About these data: all values are estimated by a machine-learned model of the named method and are neither calculated nor measured. Some random noise has been added.

Property: neutral-pair binding energy; system: W at an interstitial site and a single Ag atom replacing Zn on neighbouring sites in zinc-blende ZnTe; ML-HSE06 value: about 2.1 eV.
For the Fe-on-Zr substitution adjacent to the Zn interstitial in zircon, ZrSiO4, ML-HSE06 gives the neutral binding energy (referenced to the two isolated neutral defects, positive if pairing is favoured) as about 6.39 eV.
Density functional theory with ML-HSE06 puts the binding energy (neutral pair relative to its separate neutral parts, positive if bound) for the Cu interstitial with the Al-on-Mg substitution as its nearest neighbour in MgO at 1.0 eV.
For reference, the ML-HSE06 association energy (energy released on pairing, with all species neutral) for Ag substituting for Zr and an extra Hf atom between lattice sites on neighbouring sites in ZrO2 (P21/c) is 8.25 eV.
Question: For the nearest-neighbour pair of Cu at a site normally held by Zn and a single Sc atom replacing Zn in zinc-blende ZnTe, what is the neutral binding energy (referenced to the two isolated neutral defects, positive if pairing is favoured) in ML-HSE06? Answer: 2.2 eV.
Here the pair stabilization energy (energy saved by combining two neutral defects into a neutral complex) for the first-neighbour pair formed by one Se atom in place of a host O atom and a single Zn interstitial in anatase TiO2 is given by ML-HSE06 as 0.1 eV.
ML-HSE06 | hafnon, HfSiO4 containing a single Hf vacancy and Na substituting for Si as nearest neighbours (remark: all defects neutral) | defect-pair binding energy | about 2.42 eV
The pair binding energy obtained with ML-HSE06 for a vacancy left by a missing O atom in the first coordination shell of the Mo-on-Ga substitution in Ga2O3 (remark: all defects neutral) is -0.1 eV.
Based on ML-HSE06, the neutral-pair binding energy for an extra Cl atom between lattice sites paired with P on the Te sublattice at nearest-neighbour distance in zinc-blende CdTe is estimated at about 1.05 eV.
For the defect-pair binding energy (all species neutral, positive for attraction) for a defect pair in zinc-blende AlAs with a vacant As site next to an interstitial B atom, the ML-HSE06 value is about 4.4 eV.
